Formula, Space group, Case, Theory, Remark, Result
Ga19Ge5, Pmmm, -, ML-r2SCAN, -, net moment 0.00 μB/atom
SmKTe2, R-3m, -, ML-r²SCAN+rVV10, -, vibrational free energy (298 K) -62 meV/atom
YPtSr, Pnma, -, ML-r2SCAN, -, interband ε2 (0.75 eV) 33
hafnium monosilicide (HfSi), Cmcm, -, ML-r2SCAN, -, least unscreened plasma energy over polarisations 3.5 eV
yttrium aluminum garnet (Y3Al5O12), Ia-3d, "point defect Sm_{Y}, in the growth limit that most favours this defect", ML-r²SCAN with HSE06 band edges, further charges may be stable, formation energy with Fermi level at valence band top (charge 0) 0.0 eV
NiMn3O8, R-3m, -, ML-r²SCAN+U+rVV10 shifted to the HSE06 gap, -, direct absorption at 589 nm 0 per μm
Ru2MnCa2, R3m, -, ML-r2SCAN, -, reflectance (550 nm) 53 %
Ni9SiSb2, P4/mmm, -, ML-r2SCAN, -, permittivity at 633 nm (ε2) 24